# Estimates from a network trained on simulations for real and hypothetical materials

## V2TaC3 (space group C2/m), neutral C-site vacancy (v_C), C-rich
ML-r²SCAN results
energy of formation: -0.07 eV

## melilite-type Ba2CoGe2O7, neutral Ba-site vacancy (V_Ba), Ba-rich
ML-r2SCAN+U results
energy of formation: 8.65 eV

## Li4HfSnSe6 (space group C2/c), neutral Se vacancy, Se-rich
ML-r²SCAN results
energy of formation: 1.55 eV

## BaNiTe2 (space group P4/nmm), neutral Te-site vacancy (V_Te), Te-rich
ML-r²SCAN results
energy of formation: 1.68 eV

## Pt3Bi2As (space group C2/c), neutral Bi vacancy, Bi-rich
ML-r²SCAN results
energy of formation: 1.39 eV

## PrIr2Sb2 (space group P4/nmm), neutral Pr-site vacancy (V_Pr), Pr-rich
ML-r²SCAN results
energy of formation: 4.10 eV

## MnTiO4 (space group Cmmm), neutral O-site vacancy (V_O), O-rich
ML-r²SCAN results
energy of formation: 2.54 eV

## Pd5B2 (space group C2/c), neutral Pd vacancy, Pd-rich
ML-r²SCAN results
energy of formation: 1.62 eV

## NiV3O6 (space group R3), neutral O vacancy, O-rich
ML-r²SCAN results
energy of formation: 5.11 eV

## Nb7V6 (space group R-3m), neutral vanadium-site vacancy (v_V), V-rich
ML-r²SCAN results
energy of formation: 2.41 eV

## Y3PdRh8 (space group R3m), neutral Y vacancy, Y-rich
ML-r²SCAN results
energy of formation: 4.05 eV

## VIr2 (space group I4/mcm), neutral Ir-site vacancy (v_Ir), Ir-rich
ML-r²SCAN results
energy of formation: 2.63 eV

## ScZn3Fe4Ni2Sn6 (space group Pnma), neutral Zn-site vacancy (V_Zn), Zn-rich
ML-r²SCAN results
energy of formation: 0.71 eV

## MnIn2O4 (space group Imma), neutral O-site vacancy (V_O), O-rich
ML-r²SCAN results
energy of formation: 3.80 eV

## Er2In3Sn8Te5 (space group Cmcm), neutral In-site vacancy (V_In), In-rich
ML-r²SCAN results
energy of formation: 0.57 eV

## HfTi3O4 (space group Pm-3m), neutral Hf vacancy, Hf-rich
ML-r²SCAN results
energy of formation: 0.22 eV